Surrogate-model predictions

With surrogate r2SCAN+rVV10, we obtain for P-31m CdAs2O6(10-10) on Fm-3m BaTe(100) a W_sep of 0.9 J/m2.
With surrogate r2SCAN+rVV10, we obtain for P4/mmm FePd(101) on I4/mmm TiGa3(001) a W_sep of 3.4 J/m2.
Calculations on hexagonal LaZn5(0001) with a cubic scandium dodecaboride (111) overlayer with surrogate r2SCAN+rVV10 yield a W_sep of 4.4 J/m2.
Calculations on hexagonal cadmium bromide (0001) with a cubic thorium(110) overlayer with surrogate r2SCAN+rVV10 (remark: this method failed a lab check: work of separation) yield a W_sep of 1.3 J/m2.
With surrogate r2SCAN+rVV10, we obtain for cubic terbium arsenide (100) with a cubic dititanium carbide (100) overlayer a W_sep of 2.3 J/m2.
With surrogate r2SCAN+rVV10, we obtain for hexagonal sodium phosphide (10-10) with a trigonal dititanium oxide (10-10) overlayer (remark: this method failed a lab check: work of separation) a W_sep of 1.5 J/m2.
Calculations on tetragonal VNi3(001) with a cubic LaRh2(110) overlayer with surrogate r2SCAN+rVV10 yield a W_sep of 4.2 J/m2.
Calculations on cubic palladium(111) with a hexagonal lutetium(10-10) overlayer with surrogate r2SCAN+rVV10 yield a W_sep of 5.1 J/m2.
Calculations on trigonal neodymium oxide (01-11) with an orthorhombic scandium monogermanide (010) overlayer with surrogate r2SCAN+rVV10 (remark: this method failed a lab check: work of separation) yield a W_sep of 1.4 J/m2.
Calculations on tetragonal barium hydride chloride (001) with a cubic rubidium fluoride (100) overlayer with surrogate r2SCAN+rVV10 yield a W_sep of 0.2 J/m2.
With surrogate r2SCAN+rVV10, we obtain for Fm-3m Co(100) on I4mm BaSrTi2O6(110) [perovskite (100)] (remark: this method failed a lab check: work of separation) a W_sep of 2.1 J/m2.
Calculations on Im-3m K(111) on I4/mmm Y2BiO2(001) with surrogate r2SCAN+rVV10 yield a W_sep of 1.3 J/m2.
With surrogate r2SCAN+rVV10, we obtain for cubic zirconium nitride (100) with a tetragonal TiGa3(001) overlayer a W_sep of 2 J/m2.
With surrogate r2SCAN+rVV10, we obtain for cubic cobalt aluminide (100) with a hexagonal scandium monotelluride (10-13) overlayer a W_sep of 4 J/m2.
With surrogate r2SCAN+rVV10, we obtain for orthorhombic ditungsten carbide (101) with a tetragonal Nb3Si2(110) overlayer a W_sep of 4.6 J/m2.
Calculations on Fm-3m ThN(100) on P4/mmm Ca3BN3(110) with surrogate r2SCAN+rVV10 (remark: this method failed a lab check: work of separation) yield a W_sep of 1.6 J/m2.